ML estimates.

We ran ML-r2SCAN meta-GGA on La3GaO6(1 1 0) surface (space group Cmc21) and found that its ionization potential (IP) is 4.95 eV.
When the (001) surface of Sr7W4O19 (space group C2/m) is calculated with ML-r2SCAN meta-GGA, the ionization potential (IP) is 4.69 eV.
We ran ML-r2SCAN meta-GGA on the (001) surface of CaTiS3 (space group P-1) and found that its ionization potential (IP) is 5.97 eV.
We ran ML-r2SCAN+rVV10 on CrPS(0 0 1) surface (space group Pbca) and found that its ionization potential (IP) is 5.57 eV.
We ran ML-r2SCAN meta-GGA on MgMo3S4(0 1 1) surface (space group P1) and found that its ionization potential (IP) is 4.93 eV.
When FeZr6Cl15(1 1 0) surface (space group Im-3m) is calculated with ML-r2SCAN+rVV10, the ionization potential (IP) is 4.66 eV.
We ran ML-r2SCAN meta-GGA on Al3NbO6(0001) surface (space group P63/mmc) and found that its ionization potential (IP) is 4.72 eV.
When the (010) surface of Ba2SrMg2Ge2N6 (space group C2/c) is calculated with ML-r2SCAN meta-GGA, the ionization potential (IP) is 2.52 eV.
When the (102) surface of LiMg4V3O12 (space group I-42d) is calculated with ML-r2SCAN meta-GGA, the ionization potential (IP) is 6.85 eV.
We ran ML-r2SCAN+rVV10 on zincblende ZnO(1 1 0) surface and found that its ionization potential (IP) is 6.06 eV.
When ordered Sn0.5Ge0.5Se2(1 1 0) surface (space group P4122) is calculated with ML-r2SCAN meta-GGA, the ionization potential (IP) is 5.75 eV.
When CsYZnSe3(0 1 0) surface (space group Cmcm) is calculated with ML-r2SCAN meta-GGA, the ionization potential (IP) is 3.05 eV.
When N3O5(0 0 1) surface (space group P2/c) is calculated with ML-r2SCAN+U+rVV10, the ionization potential (IP) is 7.41 eV.
We ran ML-r2SCAN meta-GGA on HgMoO4(0 1 0) surface (space group P2/c) and found that its ionization potential (IP) is 7.40 eV.
When CsDyMgSe3(0 1 0) surface (space group Cmcm) is calculated with ML-r2SCAN+rVV10 (remark: 4f levels left out), the ionization potential (IP) is 3.39 eV.
We ran ML-r2SCAN+rVV10 on K2P2S6(1 1 2) surface (space group Immm) and found that its ionization potential (IP) is 5.71 eV.